A fitted model's guesses for possibly hypothetical materials (not first-principles results)

When the InAlSb (In fraction 0.4375)/In0.1875Al0.5625Ga0.25Sb interface on a (001) InAs0.5625Sb0.4375 substrate is calculated with ML-HSE06 with spin–orbit coupling (remark: this method failed a lab check), the hole barrier from the first layer into the second is -0.02 eV. We ran ML-HSE06 with spin–orbit coupling on the GaAsSb (Sb fraction 0.3125)/InAlAs (In fraction 0.75) interface on a (001) In0.75Ga0.25P substrate (remark: this method failed a lab check) and found that its hole barrier from the first layer into the second is 0.30 eV. We ran ML-HSE06 with spin–orbit coupling on the GeSn (Sn fraction 0.03125)/SiGe (Ge fraction 0.59375) interface on a (001) Ge substrate (remark: this method failed a lab check) and found that its hole barrier from the first layer into the second is 0.30 eV. When CdS0.8125Te0.1875/Hg0.0625Cd0.9375S0.75Se0.25 on In0.25Al0.75As(001) is calculated with ML-HSE06 with spin–orbit coupling (remark: this method failed a lab check), the hole barrier from the first layer into the second is 0.38 eV. We ran ML-HSE06 with spin–orbit coupling on Al0.4375Ga0.5625N/Mg0.3125Cd0.25Zn0.4375O on GaN(10−10) (remark: this method failed a lab check) and found that its hole barrier from the first layer into the second is -0.08 eV. When ZnSe/GaAs0.6875Sb0.3125 on AlP(001) is calculated with ML-HSE06 with spin–orbit coupling (remark: this method failed a lab check), the hole barrier from the first layer into the second is -1.48 eV. When the Al0.875Ga0.125As0.8125P0.1875/AlGaAs (Al fraction 0.6875) interface on a (001) Ge0.9375Sn0.0625 substrate is calculated with ML-HSE06 with spin–orbit coupling (remark: this method failed a lab check), the hole barrier from the first layer into the second is -0.16 eV. We ran ML-HSE06 with spin–orbit coupling on the InGaAs (In fraction 0.4375)/AlAsSb (Sb fraction 0.625) interface on a (001) GaAs substrate (remark: this method failed a lab check) and found that its hole barrier from the first layer into the second is -0.24 eV. When the InGaAs (In fraction 0.9375)/Al0.8125Ga0.1875As0.125Sb0.875 interface on a (001) AlAs0.1875Sb0.8125 substrate is calculated with ML-HSE06 with spin–orbit coupling (remark: this method failed a lab check), the hole barrier from the first layer into the second is -0.22 eV. When the Zn0.4375Cd0.5Mg0.0625S0.125Te0.875/GaSb interface on a (001) InP substrate is calculated with ML-HSE06 with spin–orbit coupling (remark: this method failed a lab check), the hole barrier from the first layer into the second is -0.83 eV. When GaAs0.375Sb0.625/In0.25Al0.75As0.875Sb0.125 on InAs(001) is calculated with ML-HSE06 with spin–orbit coupling (remark: this method failed a lab check), the hole barrier from the first layer into the second is 0.55 eV. We ran ML-HSE06 with spin–orbit coupling on the GaSb/CdMgSe (Cd fraction 0.625) interface on a (001) InAs substrate (remark: this method failed a lab check) and found that its hole barrier from the first layer into the second is 1.76 eV. We ran ML-HSE06 with spin–orbit coupling on Zn0.625Cd0.375Te/In0.9375Al0.0625As0.6875P0.3125 on In0.75Ga0.25As(001) (remark: this method failed a lab check) and found that its hole barrier from the first layer into the second is 0.27 eV. We ran ML-HSE06 with spin–orbit coupling on Al0.75Ga0.25As0.1875Sb0.8125/InAs on AlAs0.75P0.25(001) (remark: this method failed a lab check) and found that its hole barrier from the first layer into the second is 0.35 eV. When Al0.25Ga0.75As/AlP0.375Sb0.625 on GaAs(110) is calculated with ML-HSE06 with spin–orbit coupling (remark: this method failed a lab check), the hole barrier from the first layer into the second is -0.45 eV. We ran ML-HSE06 with spin–orbit coupling on Si0.28125Ge0.71875/In0.125Al0.875As on In0.75Ga0.25P(110) (remark: this method failed a lab check) and found that its hole barrier from the first layer into the second is 0.94 eV. We ran ML-HSE06 with spin–orbit coupling on Zn0.4375Cd0.5625Se/In0.9375Al0.0625As on GaAs0.125Sb0.875(001) (remark: this method failed a lab check) and found that its hole barrier from the first layer into the second is -0.72 eV. We ran ML-HSE06 with spin–orbit coupling on the InGaAs (In fraction 0.25)/InP interface on a (001) GaAs substrate (remark: this method failed a lab check) and found that its hole barrier from the first layer into the second is 0.39 eV. We ran ML-HSE06 with spin–orbit coupling on the In0.125Al0.875As0.8125P0.1875/SiGe (Ge fraction 0.3125) interface on a (001) Ge substrate (remark: this method failed a lab check) and found that its hole barrier from the first layer into the second is -0.66 eV. We ran ML-HSE06 with spin–orbit coupling on Al0.4375Ga0.5625N/Mg0.0625Zn0.9375O on GaN(10−10) (remark: this method failed a lab check) and found that its hole barrier from the first layer into the second is -0.28 eV. When the HgCdS (Hg fraction 0.5)/In0.125Al0.5625Ga0.3125As0.375Sb0.625 interface on a (001) InAs0.5P0.5 substrate is calculated with ML-HSE06 with spin–orbit coupling (remark: this method failed a lab check), the hole barrier from the first layer into the second is -1.09 eV. When the AlGaAs (Al fraction 0.875)/In0.0625Al0.5625Ga0.375As0.875P0.125 interface on a (110) GaAs substrate is calculated with ML-HSE06 with spin–orbit coupling (remark: this method failed a lab check), the hole barrier from the first layer into the second is -0.15 eV. We ran ML-HSE06 with spin–orbit coupling on AlAs0.6875P0.3125/ZnS0.5625Te0.4375 on GaAs(110) (remark: this method failed a lab check) and found that its hole barrier from the first layer into the second is -0.01 eV. When the ZnMgSe (Zn fraction 0.4375)/Hg0.125Zn0.5625Cd0.1875Mg0.125Se interface on a (001) InP substrate is calculated with ML-HSE06 with spin–orbit coupling (remark: this method failed a lab check), the hole barrier from the first layer into the second is -0.44 eV. When In0.125Al0.875Sb/AlSb on GaSb(001) is calculated with ML-HSE06 with spin–orbit coupling (remark: this method failed a lab check), the hole barrier from the first layer into the second is 0.11 eV. When the AlGaAs (Al fraction 0.625)/In0.1875Al0.5625Ga0.25As interface on a (001) AlP0.5625Sb0.4375 substrate is calculated with ML-HSE06 with spin–orbit coupling (remark: this method failed a lab check), the hole barrier from the first layer into the second is 0.02 eV. We ran ML-HSE06 with spin–orbit coupling on the ZnMgSe (Zn fraction 0.125)/CdMgTe (Cd fraction 0.125) interface on a (001) InP substrate (remark: this method failed a lab check) and found that its hole barrier from the first layer into the second is -1.36 eV. When the InGaAs (In fraction 0.5625)/Al0.625Ga0.375As0.5Sb0.5 interface on a (001) In0.25Ga0.75As substrate is calculated with ML-HSE06 with spin–orbit coupling (remark: this method failed a lab check), the hole barrier from the first layer into the second is -0.15 eV. We ran ML-HSE06 with spin–orbit coupling on the InAlSb (In fraction 0.4375)/In0.6875Ga0.3125As0.6875Sb0.3125 interface on a (001) InAs substrate (remark: this method failed a lab check) and found that its hole barrier from the first layer into the second is 0.25 eV. We ran ML-HSE06 with spin–orbit coupling on the AlAsP (P fraction 0.1875)/GaN interface on a (001) GaAs substrate (remark: this method failed a lab check) and found that its hole barrier from the first layer into the second is 0.40 eV. When the InGaAs (In fraction 0.75)/AlGaSb (Al fraction 0.6875) interface on a (001) GaSb substrate is calculated with ML-HSE06 with spin–orbit coupling (remark: this method failed a lab check), the hole barrier from the first layer into the second is -0.22 eV. When Al0.6875Ga0.3125As0.6875P0.3125/In0.3125Al0.6875P on GaAs(001) is calculated with ML-HSE06 with spin–orbit coupling (remark: this method failed a lab check), the hole barrier from the first layer into the second is 0.34 eV.